Task: estimate the ML-r²SCAN+rVV10 result for TiN(001) on WO3(001) (monoclinic tungsten trioxide structure).
Answer: interface spacing 1.86 Å

Q: What does ML-r2SCAN give for Ti₂GaGe₃ in Amm2?
A: The Im ε_inter at ħω = 2 eV is 24.3.

Task: estimate the ML-r2SCAN result for Au₆CoTc in Cmmm.
Answer: reflectivity (450 nm) 58.3 %

Q: What does ML-r²SCAN with HSE06 band edges give for ScZn in contact with Cd₂SeTe(110) (remark: this method failed a lab check)?
A: The ΦBp is 1.39 eV.

Task: estimate the ML-r2SCAN result for Fe₂CoMoPd₆Rh₂ in Cmcm.
Answer: Debye temperature θD 379 K

Task: estimate the ML-r2SCAN result for Na₃Li₄Gd₆Ta₃O₂₀ in Cmc2₁.
Answer: spacing between the uppermost valence band and the next one of like spin 0.007 eV

Task: estimate the ML-r2SCAN result for Mg₄RhZn in I4/mcm.
Answer: elastic constant C11 92 GPa

Task: estimate the ML-r2SCAN result for Sr₄LaMg₅ in P4/mmm.
Answer: elastic constant C44 24.3 GPa

Q: What does ML-r2SCAN give for InAsO4 in P2/c?
A: The vibrational Helmholtz free energy at 1000 K is -179 meV/atom.

Q: What does ML-r2SCAN give for MgCoHfO₄ in P4₁22?
A: The energy width of the spin-wave spectrum is 8.5 meV.

Task: estimate the ML-r2SCAN result for SnAsIO₆ in P3̄1c.
Answer: valence band DOS mass 6.7 mₑ

Q: What does ML-r2SCAN give for Sr₂InSnO₆ in Fm3̄m?
A: The elastic constant C12 is 81 GPa.